- Sr$_{12}$Nb$_3$As$_3$N$_{10}$ (P2$_1$, No. 4): ML-r2SCAN meta-GGA vibrational free energy at 200 K 24 meV per atom
- Gd3MnAlS7 (Cm): ML-r2SCAN meta-GGA vibrational free energy at 200 K 17 meV per atom
- Zr$_6$Si$_2$P$_6$Ir (Imm2, No. 44): ML-r2SCAN meta-GGA vibrational free energy at 200 K 29 meV per atom
- Ba$_2$SrGaO (P4/mmm, No. 123): ML-r2SCAN meta-GGA vibrational free energy at 200 K -17 meV per atom
- Rb$_{15}$In$_{10}$Br$_{27}$Cl$_{18}$ (P1, No. 1): ML-r²SCAN+rVV10 vibrational free energy at 200 K -23 meV per atom
- Y2Ga11Ni2Mo4 (R-3m): ML-r2SCAN meta-GGA vibrational free energy at 200 K 10 meV per atom
- Al2SiO5 (Cmcm): ML-r2SCAN meta-GGA vibrational free energy at 200 K 92 meV per atom
- BaCd$_2$Se$_3$ (Cc, No. 9): ML-r²SCAN+rVV10 vibrational free energy at 200 K -19 meV per atom
- HgCd2S3 (Cc): ML-r²SCAN+rVV10 vibrational free energy at 200 K -3 meV per atom
- Y2MgHgS5 (C2/m): ML-r²SCAN+rVV10 vibrational free energy at 200 K 12 meV per atom
- BiCoSO$_6$ (P-31c, No. 163): ML-r²SCAN+U vibrational free energy at 200 K 74 meV per atom
- Mg$_3$TiN$_3$ (P-6m2, No. 187): ML-r2SCAN meta-GGA vibrational free energy at 200 K 65 meV per atom
- ZrAu$_2$P$_2$ (P-3m1, No. 164): ML-r2SCAN meta-GGA vibrational free energy at 200 K 1 meV per atom
- Sr2GaPaO6 (P21/c): ML-r2SCAN meta-GGA vibrational free energy at 200 K 38 meV per atom
- C$_{10}$H$_6$BiN$_6$KO$_8$ (P-1, No. 2): ML-r²SCAN+rVV10 vibrational free energy at 200 K 152 meV per atom
- HfVSnF$_9$ (Fm-3m, No. 225): ML-r²SCAN+U vibrational free energy at 200 K 23 meV per atom
- ZnGaI$_4$ (I-4, No. 82): ML-r²SCAN+rVV10 vibrational free energy at 200 K -31 meV per atom
- BaBiO(PO4) (P-1): ML-r2SCAN meta-GGA vibrational free energy at 200 K 56 meV per atom
- RbDyMo$_2$O$_8$ (P2/c, No. 13): ML-r2SCAN meta-GGA vibrational free energy at 200 K 51 meV per atom
- Y$_9$Co$_2$RhSe$_{18}$ (P-6m2, No. 187): ML-r²SCAN+U vibrational free energy at 200 K -1 meV per atom
- ZrPd$_2$P$_2$ (P-3m1, No. 164): ML-r2SCAN meta-GGA vibrational free energy at 200 K 13 meV per atom
- Ca$_2$Y$_3$MnPd$_3$ (Ibam, No. 72): ML-r2SCAN meta-GGA vibrational free energy at 200 K -11 meV per atom
- KMnZn$_2$(BO$_3$)$_2$F (P-31c, No. 163): ML-r2SCAN meta-GGA vibrational free energy at 200 K 69 meV per atom